Estimated by a model fitted to DFT

With ML-predicted HSE, we obtain for interstitial H next to interstitial vanadium in zircon (ZrSiO4) (remark: shallow levels aren't counted) a charge-state transition level (-1/-2) referenced to the VBM of 6.18 eV. Calculations on the Ga_O-P_Sc complex in cubic Sc2O3 (Ia-3) with ML-estimated HSE06 (remark: shallow levels aren't counted) yield a (-1/-2) level measured from the valence band maximum of 4.77 eV. With ML-estimated HSE06, we obtain for the O_N-Li_i pair in wurtzite AlN (remark: shallow levels aren't counted) a transition level above valence band (+2/0) of 4.1 eV. Calculations on a complex of the Ni_La substitutional defect and one Lu atom in place of a host Al atom at nearest-neighbour separation in rhombohedral LaAlO3 with estimated HSE06 (remark: shallow levels aren't counted) yield a position of the 0/-1 level above the VBM of 1 eV. Calculations on the nearest-neighbour pair of Lu substituting for Ti and an empty Ti lattice site in anatase TiO2 (I41/amd) with ML-HSE06 (remark: shallow levels aren't counted) yield a 0/-1 level, VBM-referenced of 1.23 eV. With ML-estimated HSE06, we obtain for As on O's site next to interstitial Mn in bixbyite In2O3 (remark: shallow levels aren't counted) a +4/+3 level relative to the VBM of 0.76 eV. Calculations on the S_C-S_C pair in 4H-SiC with ML-predicted HSE06 (remark: shallow levels aren't counted) yield a ε(+4/+2) referenced to the valence band edge of 1.51 eV. With ML-estimated HSE06, we obtain for the nearest-neighbour configuration of one Be atom in an interstitial position and the Ge-on-Y substitution in cubic Y2O3 (remark: shallow levels aren't counted) a transition level for +1/-1 relative to the VBM of 4.33 eV.